Machine-learning estimates, not calculations

| crystal | case | theory | remark | (1+/0) thermodynamic transition level above the valence band edge [eV] |
|---|---|---|---|---|
| baddeleyite-type HfO₂ | defect pair of an O-site vacancy and Te substituting for O (V_O–Te_O) | ML-estimated HSE06 hybrid DFT | shallow levels aren't counted | 4.31 |